Estimates for ideal, clean interfaces

Crystal	Method	Remark	Work of separation [J/m²]
Pm-3m LaPb3(111) on P63/mmc Tb(0001)	ML-r²SCAN+rVV10	-	2
MgIn2S4(100) (Fd-3m) with a SrRuO3(010) (Pnma) overlayer	ML-r²SCAN+rVV10	this method failed a lab check: work of separation	1.2
CaZrO3(010) (Pnma) with an Ag(100) (Fm-3m) overlayer	ML-r²SCAN+rVV10	this method failed a lab check: work of separation	1.01
LaInO3(110) (Pnma) with a CaAg(001) (Cmcm) overlayer	ML-r²SCAN+rVV10	this method failed a lab check: work of separation	1.83